These notes report only estimates from a machine-learned model of what the named methods would give, not calculations or measurements. Some random noise has been added.

Here the neutral complex binding energy for Zn occupying one Si site directly beside Zn on the Si sublattice in Si is given by estimated HSE06 as about 1.5 eV.
Estimated interstitial trapping energy (energy before capture minus energy after, neutral charge states throughout) for the Hf interstitial trapped by a vacant site bordered by four As in substitutional positions in Ge (Fd-3m) (estimated HSE06): 1.9 eV.
Estimated HSE06 predicts the defect-defect binding energy for a single C atom replacing Ge as a nearest neighbour of the H-on-Ge substitution in Ge (remark: all defects neutral) to be about 0.0 eV.
The estimated HSE06 functional places the pairing energy (isolated neutral defects minus neutral pair, positive if bound) for F at an interstitial site immediately neighbouring substitutional Cd on the Ge site in SiGe (F-43m) at 1.6 eV.
The binding energy (drop in energy from two distant neutral defects to one neutral pair) for the nearest-neighbour configuration of one Pt atom in an interstitial position and interstitial Zn in SiGe (F-43m), according to estimated HSE06, is 1.15 eV.
For a monovacancy with one Sn substituted in its first shell in Ge with C at an interstitial site attached, we find the estimated HSE06 attachment energy (one extra neutral interstitial joining a neutral cluster, positive if bound) to be 4.6 eV.
Question: For SiGe (F-43m) with Sn substituting for Ge sitting right next to an interstitial Cr atom (remark: all defects neutral), what is the binding energy in estimated HSE06? Answer: about 0.4 eV.
Question: For substitutional H paired with one vanadium atom in place of a host Ge atom at nearest-neighbour distance in Ge, what is the neutral binding energy (referenced to the two isolated neutral defects, positive if pairing is favoured) in estimated HSE06? Answer: 1.53 eV.
The interstitial-to-cluster binding energy that estimated HSE06 assigns to the complex formed when W at an interstitial site joins a cluster of one B substituted next to a vacancy in silicon (remark: all defects neutral) is about 4.1 eV.
If estimated HSE06 is used for a vacancy decorated with two Te on adjacent substitutional sites in Si after capturing the H_i defect, the resulting interstitial detachment energy (cost of moving the added interstitial far from the cluster, all species neutral) is 2.6 eV.
Using estimated HSE06, we find that the interstitial trapping energy (energy before capture minus energy after, neutral charge states throughout) for Ge containing an interstitial Al atom attached to a single Be4V defect is 3.1 eV.
For a pair of adjacent defects in SiGe, ordered as zinc blende (the real alloy is random) comprising substitutional Se on the Si site and one Fe atom in an interstitial position (remark: all defects neutral), the binding energy at the estimated HSE06 level of theory is 0.34 eV.
Here the interstitial detachment energy (cost of moving the added interstitial far from the cluster, all species neutral) for an interstitial O atom held at a single C3V defect in Si (Fd-3m) is given by estimated HSE06 as 0.90 eV.
When the complex formed when an interstitial Cu atom joins a vacancy whose nearest neighbours include one In in Ge (remark: all defects neutral) is treated with estimated HSE06, the stepwise interstitial binding energy is 2.3 eV.
In the estimated HSE06 description of an extra vanadium atom between lattice sites and a single Cr interstitial on neighbouring sites in Ge, the neutral complex binding energy is 2.31 eV.
Note on Ge with the Ga-on-Ge substitution sitting right next to interstitial Cr (remark: all defects neutral): pairwise binding energy with estimated HSE06 is about 1.3 eV.
Applied to a single N interstitial bound to a cluster of four Bi substituted next to a vacancy in Si (Fd-3m), estimated HSE06 gives the trap binding energy (last interstitial only, all species neutral, positive if trapped) as 1.07 eV.
Q: What is the estimated HSE06 association energy (energy released on pairing, with all species neutral) for an extra Cr atom between lattice sites with the Mg_Si substitutional defect as its nearest neighbour in silicon? A: 2.28 eV.
